Estimates, from a fitted model

# ML-estimated band gap [eV]; ML-estimated melting temperature T_m [K]; ML-estimated mean atomic volume [Å³ per atom]
CsScTe2 is 1.78, 1462, 35.9
Te0.8W0.2O2 is 3.37, 1049, 14.21
Li1.8TeS0.2 is 1.76, 1113, 21.7
CsPbI0.2Br2.8 is 2.31, 811, 39.1
Pb0.58Cd0.42I2 is 2.66, 658, 39.2
La2S5Ti is 1.34, 1766, 21.5
In5Li2NaS11Si is 2.96, 1158, 22.2
S0.08CO0.92 is 5.17, 208, 16.43
KDy2ScSe2O9 is 4.64, 1502, 15.30
Be2CaSb2 is 0.69, 1476, 21.7
CsGa5Hg4Te12 is 1.31, 938, 32.5
Sr4HfTi3O12 is 3.29, 2244, 12.32
CsGe2LaSe8Zn2 is 2.28, 1196, 28.2
Na2Mg3Sn2S8 is 2.71, 1112, 22.3
Ba3NiO4 is 2.28, 1823, 18.08
Ag3S0.92Te0.08Br is 1.04, 884, 22.2
AsRbS3 is 2.38, 683, 27.9
triclinic BiCaO3 (P-1, No. 2) is 1.84, 1554, 14.44
B16Ba3K2S28 is 3.04, 982, 20.6
CuB2P2H6Te0.24S11.76 is 2.39, 628, 17.48
La0.5Pr0.5NbO4 is 4.37, 1931, 13.73
KO12Sb3Te2 is 3.83, 1227, 14.66
monoclinic Ba5Ge2N6 (C2/c, No. 15) is 1.94, 1427, 19.81
Zn0.21Mn0.79Ga2Se4 is 2.50, 1265, 24.7